Estimates, from a fitted model

# ML-estimated enthalpy of formation from the elements [eV/atom]; ML-estimated thermal conductivity λ [W/(m K)]; ML-estimated nanoindentation hardness [GPa]; ML-estimated shear modulus [gigapascals]; ML-estimated Debye temperature [kelvins]
zirconium titanium carbide (Zr0.08Ti0.92C0.97) = -1.0, 35.3, 29.2, 186, 892
Dy-Ga compound Dy2Ga7 = -0.52, 28.9, 2.56, 37.1, 265
Tl6SeO12 = -0.8, 2.34, 3.74, 32.5, 239
CaH2SO5 = -2.0, 1.90, 2.15, 21.6, 413
tantalum tin sulfide (Ta2SnS6) = -0.9, 2.28, 2.21, 26.8, 232
lithium iron tin selenide (Li2FeSnSe4) = -0.79, 2.31, 1.99, 14.1, 222
Cs2TeS2O9 = -1.7, 0.93, 1.96, 12.6, 211
InClO = -1.7, 6.3, 2.08, 22.0, 242
Tl3Cd6AsP4 = -0.15, 1.15, 1.84, 21.0, 184
Ti-Ru compound Ti2Ru (Fd-3m) = -0.48, 27.1, 6.3, 68, 415
InSBr (indium sulfide bromide) = -0.9, 1.79, 0.98, 12.5, 169
erbium mercury bromide (ErHgBr5) = -1.5, 0.473, 0.57, 7.2, 113
SiPCl7O = -1.3, 0.97, 1.09, 4.89, 171
rhodium oxide (Rh16O7) = -0.30, 24.3, 5.3, 71, 365
Al-Rh compound Al2Rh = -0.8, 43.8, 8.1, 80, 467
gadolinium carbide (Gd4C5) = -0.41, 6.4, 7.7, 59, 353
calcium silver carbide (Ca2AgC) (Cmcm) = -0.13, 2.99, 2.31, 23.1, 281
CsZnF3 = -2.9, 2.01, 1.90, 23.0, 272
CsCe2HgBr8 = -1.9, 0.453, 0.82, 8.4, 126
Ni2Ga = -0.36, 27.2, 4.84, 59, 364
Tb2Se2S = -2.2, 1.71, 3.00, 33.5, 248
La-Mg compound LaMg11 = -0.06, 30.8, 1.82, 23.0, 354
potassium cobalt fluoride (K2CoF6) = -2.4, 1.64, 1.63, 10.3, 239
Ir2S2CO6 = -0.9, 7.2, 7.3, 31.6, 283